Estimates, from a fitted model

For each compound: ML-estimated thermal conductivity [W/mK]; ML-estimated Debye temperature [K]; ML-estimated volume per atom [Å³/atom]
KNi3Ge3 16 260 17.6
Hg0.2Be0.8Se 2.9 300 19.0
Tl3PO3 0.9 150 19.8
Ta6Sn2Pb4S7 6.5 180 21
MoSe2O8 2.0 280 14.4
Cd0.39Zn0.61Te 2.5 190 30
Ni2Sn 30 310 13.5
Li2KP 3.6 390 21
Sr3Pt2O7 3.0 350 13.5
Sn4Hf3S10 1.2 220 23
CeOGaSe2 1.3 240 21
FeAl2 9 600 13.1
Al0.94Ga0.06Cl3 1.7 230 23
BaBi 3.8 140 42
Ba4Cd2Na3S12Sb3 0.70 220 26
CuLiSe 2.0 300 16.4